Formula  Symmetry  Functional  Resistivity ρ at 300 K [μΩ·cm]
Nb3In2  P4/mbm  ML-DFT (PBEsol)  31.7
SiN  Pm3̄m, no. 221  ML-DFT (r2SCAN)  15.4